# Output of a DFT surrogate for possibly hypothetical materials (not first-principles results)

Task: estimate the ML-DFT-r2SCAN result for Ca2Au2Cu (space group Immm).
Answer: smallest principal Drude plasma energy ħω_p 4.09 eV

Q: What does ML-DFT-r2SCAN give for CaPdMg2 (space group Pnma)?
A: The smallest principal Drude plasma energy ħω_p is 3.73 eV.

Task: estimate the ML-DFT-r2SCAN result for Mn5In (space group Cmmm).
Answer: smallest principal Drude plasma energy ħω_p 3.03 eV

Task: estimate the ML-DFT-r2SCAN result for La4Fe3Mo16 (space group P4/mmm).
Answer: smallest principal Drude plasma energy ħω_p 1.83 eV

Task: estimate the ML-r2SCAN+rVV10 result for TbHf3Zr6Bi12Sb (space group I4/mmm).
Answer: smallest principal Drude plasma energy ħω_p 2.19 eV

Q: What does ML-DFT-r2SCAN give for Pd7Hf4Ir (space group C2/m)?
A: The smallest principal Drude plasma energy ħω_p is 2.93 eV.

Q: What does ML-DFT-r2SCAN give for La2Ni2Ga (space group P4/mbm)?
A: The smallest principal Drude plasma energy ħω_p is 3.34 eV.

Task: estimate the ML-DFT-r2SCAN result for Mg4Y3Se8 (space group C2/m).
Answer: smallest principal Drude plasma energy ħω_p 2.08 eV

Task: estimate the ML-DFT-r2SCAN result for SrMg9Pd5Rh9 (space group P-1).
Answer: smallest principal Drude plasma energy ħω_p 2.68 eV

Q: What does ML-DFT-r2SCAN give for SrMg2Rh2 (space group I4/mmm)?
A: The smallest principal Drude plasma energy ħω_p is 2.73 eV.

Q: What does ML-DFT-r2SCAN give for CaNi6Al8 (space group R-3)?
A: The smallest principal Drude plasma energy ħω_p is 3.72 eV.

Task: estimate the ML-DFT-r2SCAN result for Mg2ReMo3Pt6 (space group R-3m).
Answer: smallest principal Drude plasma energy ħω_p 3.40 eV